1. a-(SiO2)0.742(Nb2O5)0.258: ML-r2SCAN with HSE06's shift (remark: a learned potential made the glass; this method failed a lab check) predicted band gap energy by the Tauc method 4.67 eV
2. a-Ge33Sb16Se51 (at.%): ML-r2SCAN with HSE06's shift (remark: a learned potential made the glass; this method failed a lab check) predicted band gap energy by the Tauc method 0.91 eV
3. a-(SiO2)0.675(La2O3)0.159(Y2O3)0.086(Al2O3)0.079: ML-r2SCAN with HSE06's shift (remark: a learned potential made the glass; this method failed a lab check) predicted band gap energy by the Tauc method 6.46 eV
4. amorphous Al47Si37Ca16 oxide: ML-r2SCAN with HSE06's shift (remark: a learned potential made the glass; this method failed a lab check) predicted band gap energy by the Tauc method 6.29 eV
5. a-(TiO2)0.725(TeO2)0.176(Nb2O5)0.066(Ta2O5)0.033: ML-r2SCAN with HSE06's shift (remark: a learned potential made the glass; this method failed a lab check) predicted band gap energy by the Tauc method 3.84 eV
6. a-(HfO2)0.658(In2O3)0.248(Ga2O3)0.094: ML-r2SCAN with HSE06's shift (remark: a learned potential made the glass; this method failed a lab check) predicted band gap energy by the Tauc method 3.78 eV
7. amorphous Zr20Ge27As16Te37: ML-r2SCAN with HSE06's shift (remark: a learned potential made the glass; this method failed a lab check) predicted band gap energy by the Tauc method 0.97 eV
8. a-Hf0.94Al0.03Si0.03O1.23N0.5: ML-r2SCAN with HSE06's shift (remark: a learned potential made the glass; this method failed a lab check) predicted band gap energy by the Tauc method 3.72 eV
9. a-(HfO2)0.66(BaO)0.34: ML-r2SCAN with HSE06's shift (remark: a learned potential made the glass; this method failed a lab check) predicted band gap energy by the Tauc method 5.40 eV
10. a-(BaO)0.731(Al2O3)0.143(TiO2)0.126: ML-r2SCAN with HSE06's shift (remark: a learned potential made the glass; this method failed a lab check) predicted band gap energy by the Tauc method 4.50 eV
11. a-Sc0.59Al0.41O0.75N0.5: ML-r2SCAN with HSE06's shift (remark: a learned potential made the glass; this method failed a lab check) predicted band gap energy by the Tauc method 3.87 eV
12. a-(B2O3)0.538(GeO2)0.462: ML-r2SCAN with HSE06's shift (remark: a learned potential made the glass; this method failed a lab check) predicted band gap energy by the Tauc method 6.21 eV
13. a-(BaO)0.675(Al2O3)0.325: ML-r2SCAN with HSE06's shift (remark: a learned potential made the glass; this method failed a lab check) predicted band gap energy by the Tauc method 4.80 eV
14. a-(Al2O3)0.311(SiO2)0.485(La2O3)0.205: ML-r2SCAN with HSE06's shift (remark: a learned potential made the glass; this method failed a lab check) predicted band gap energy by the Tauc method 6.40 eV
15. a-Si0.42Al0.33Sr0.25O0.57N0.67: ML-r2SCAN with HSE06's shift (remark: a learned potential made the glass; this method failed a lab check) predicted band gap energy by the Tauc method 4.40 eV
16. a-Ge26Te49Se8S17 (at.%): ML-r2SCAN with HSE06's shift (remark: a learned potential made the glass; this method failed a lab check) predicted band gap energy by the Tauc method 0.81 eV